Rough figures, taken from calculations and perturbed at random.

The approximate r2SCAN+rVV10 number for the rigid work of separation of 1L MoS2 supported on RuAl(110) is about 1.18 J/m².
Property: pair binding energy for (Al_{Hf}–Ti_{Hf})²⁻ from Al_{Hf}⁻ + Ti_{Hf}⁻ (positive means attraction); system: a complex of hafnium-site titanium and hafnium-site aluminum (Ti_{Hf}–Al_{Hf}) in monoclinic HfO2 (P21/c); approximate HSE06 value: -0.2 eV.
Property: pair binding energy for neutral defects (positive means attraction); system: a complex of a hydrogen interstitial defect and oxygen-site nitrogen (H_{i}–N_{O}) in GaInO4Zn (P2/m, an ordered alloy); approximate HSE06 value: 2.2 eV.
What does approximate r2SCAN (VASP, relaxed) give for the change in electron barrier height (ΔΦ_B,n) of a-Ti0.33Si0.67/Si interface model 1 with Ga_Si in plane 4 (site 1, 4 Si in the first shell)? about 0.73 eV.
For a vertical Mo0.5W0.5Te2/WSe2 heterostructure of monolayers, we find the approximate r2SCAN+rVV10 with HSE06 band edges conduction band lineup (top layer measured from the bottom layer) to be about -0.1 eV.
Approximate HSE06 predicts the energy change on moving the impurity from bulk germanium to the interface for the GaAs/Ge(001) heterojunction with Zn replacing an interfacial Ge atom (1.55×10¹⁴ per cm²) to be about -0.69 eV.
In this work, the valence band lineup (semiconductor measured from the insulator) for the interface between amorphous Y0.9Nb0.1O1.6 and GaN (remark: a learned potential made the glass) at the approximate r2SCAN with hybrid band edges level is 1.51 eV.
Within approximate HSE06, the energy change on moving the impurity from bulk silicon to the interface for Ge on (001) Si with Ga substitution for either Ge or Si at the interface (1.69×10¹⁴ per cm²) comes to about -0.68 eV.
